Surrogate-model predictions

With surrogate r²SCAN+rVV10, we obtain for P63/mmc AlTi4N3(0001) on 6H SiC(10-10) (remark: this method failed a lab check: work of separation) a work of separation of 5.46 J/m².
Calculations on a HfW2(111) (Fd-3m)/Cu3Sn(100) (Pmmn) junction with surrogate r²SCAN+rVV10 yield a work of separation of 3.81 J/m².
Calculations on a Hf(0001) (P6_3/mmc)/HoTl(110) (Pm-3m) junction with surrogate r²SCAN+rVV10 yield a work of separation of 2.82 J/m².
Calculations on a Tb(10-10) (P6_3/mmc)/TiSb2(110) (I4/mcm) junction with surrogate r²SCAN+rVV10 yield a work of separation of 2.67 J/m².
With surrogate r²SCAN+rVV10, we obtain for an In(110) (I4/mmm)/Na2Te(110) (Fm-3m) junction (remark: this method failed a lab check: work of separation) a work of separation of 0.42 J/m².
Calculations on Pm-3m PrHg(111) on Im-3m V(110) with surrogate r²SCAN+rVV10 yield a work of separation of 2.63 J/m².
With surrogate r²SCAN+rVV10, we obtain for a Sr(0001) (P6_3/mmc)/Pd(100) (Fm-3m) junction a work of separation of 2.96 J/m².
Calculations on a ZrIr3(111) (Pm-3m)/Bi2OS2(001) (P4/nmm) junction with surrogate r²SCAN+rVV10 (remark: this method failed a lab check: work of separation) yield a work of separation of 1.84 J/m².
Calculations on Pnma Ir2Si(010) on R-3 ZnTiO3(10-14) with surrogate r²SCAN+rVV10 (remark: this method failed a lab check: work of separation) yield a work of separation of 1.28 J/m².
Calculations on a Ti2InN(0001) (P6_3/mmc)/Zr3Ge(100) (P4_2/n) junction with surrogate r²SCAN+rVV10 yield a work of separation of 3.61 J/m².
With surrogate r²SCAN+rVV10, we obtain for F-43m SiGe(110) on Cmce BaB2Se6(001) a work of separation of 0.72 J/m².
Calculations on a Si3N4(10-10) (P6_3/m)/MoO3(100) (Pnma) junction with surrogate r²SCAN+rVV10 yield a work of separation of 1.51 J/m².
Calculations on a Ni3B(001) (Pnma)/CaMg2As2(10-11) (P-3m1) junction with surrogate r²SCAN+rVV10 (remark: this method failed a lab check: work of separation) yield a work of separation of 2 J/m².
With surrogate r²SCAN+rVV10, we obtain for a TaSi2(10-10) (P6_422)/Au(100) (Fm-3m) junction a work of separation of 2.96 J/m².
With surrogate r²SCAN+rVV10, we obtain for Fm-3m Pt(111) on Fm-3m K2SiF6(111) (remark: this method failed a lab check: work of separation) a work of separation of 0.37 J/m².
Calculations on a Ru(0001) (P6_3/mmc)/NdOCl(001) (P4/nmm) junction with surrogate r²SCAN+rVV10 (remark: this method failed a lab check: work of separation) yield a work of separation of 0.65 J/m².